Machine-learning estimates, not calculations

At the estimated r²SCAN+rVV10 level, the rhombohedral Ti5Al2C3 (0001)/rhombohedral BiAlO3 (11-20) interface (remark: this method failed a lab check: work of separation) shows a W_sep of 4.35 J m-2.

According to estimated r²SCAN+rVV10, the cubic terbium arsenide (100)/orthorhombic barium metasilicate (001) interface (remark: this method failed a lab check: work of separation) has a W_sep of 0.61 J m-2.

According to estimated r²SCAN+rVV10, the orthorhombic dimolybdenum carbide (101)/orthorhombic copper zinc silicon sulfide (010) interface (remark: this method failed a lab check: work of separation) has a W_sep of 2 J m-2.

According to estimated r²SCAN+rVV10, the cubic tantalum nitride (100)/tetragonal NbIr (101) interface has a W_sep of 3.43 J m-2.

At the estimated r²SCAN+rVV10 level, the hexagonal technetium (10-11)/cubic nickel (100) interface shows a W_sep of 5.24 J m-2.

At the estimated r²SCAN+rVV10 level, the hexagonal technetium (0001)/orthorhombic BaCu2Se2 (001) interface (remark: this method failed a lab check: work of separation) shows a W_sep of 2.68 J m-2.

According to estimated r²SCAN+rVV10, the orthorhombic CaTi2O4 (010)/tetragonal Zr2Ni (110) interface has a W_sep of 3.18 J m-2.

At the estimated r²SCAN+rVV10 level, the tetragonal Nb3B2 (110)/orthorhombic SrCaSi (100) interface (remark: this method failed a lab check: work of separation) shows a W_sep of 2.06 J m-2.

At the estimated r²SCAN+rVV10 level, the orthorhombic Ag3Sn (001)/hexagonal lithium peroxide (10-12) interface (remark: this method failed a lab check: work of separation) shows a W_sep of 1.14 J m-2.

According to estimated r²SCAN+rVV10, the tetragonal titanium aluminide (001)/tetragonal barium hydride bromide (001) interface (remark: this method failed a lab check: work of separation) has a W_sep of 0.68 J m-2.

According to estimated r²SCAN+rVV10, the hexagonal zirconium monotelluride (10-11)/cubic barium zirconate (110) interface (remark: this method failed a lab check: work of separation) has a W_sep of 1.62 J m-2.

At the estimated r²SCAN+rVV10 level, the cubic TmAu (100)/tetragonal iridium oxide (110) interface shows a W_sep of 5.07 J m-2.